# Approximate values from a learned model

Sc₂LaV₃O₁₂ (C2/m); ML-r²SCAN+U (remark: without LO-TO splitting); highest optical phonon frequency at Γ 962 cm^-1